ML-HSE gives RaMnIrF7 (Pm, no. 6) a predicted electronic band gap of 3.43 eV.

ML-HSE gives Ba8P5I (I-4, no. 82) a predicted electronic band gap of 1.81 eV.